Estimated by a model fitted to DFT

HfZrO4 in Pc, nearest-neighbor pair of Ca at a Zr site and Be substituting for Zr, an ordered alloy by ML-estimated HSE06 (remark: shallow levels aren't counted) → ε(-2/-4) above the valence band maximum 2.04 eV
low quartz (SiO2), Ca on the Si site paired with substitutional P on the O sublattice by estimated HSE06 (remark: shallow levels aren't counted) → E(-2/-3) − E_VBM 6.22 eV
ferroelectric orthorhombic HfO2, P_O-Zr_Hf pair by ML-estimated HSE06 (remark: shallow levels aren't counted) → location of ε(+7/+5) above the valence band edge 1.34 eV
β-Ga2O3 in C2/m, sulfur replacing an oxygen atom next to a Be_i interstitial by ML-estimated HSE06 (remark: shallow levels aren't counted) → thermodynamic +6/+4 level above the valence band 0.73 eV
m-ZrO2, Se_O-O_i pair by ML-estimated HSE06 (remark: shallow levels aren't counted) → +6/+4 charge-state transition energy above the VBM 0.33 eV
diamond-cubic Ge in Fd-3m, Cu_Ge substitution next to tin replacing a germanium atom by ML-estimated HSE06 (remark: shallow levels aren't counted) → (-1/-3) level measured from the valence band maximum 0.69 eV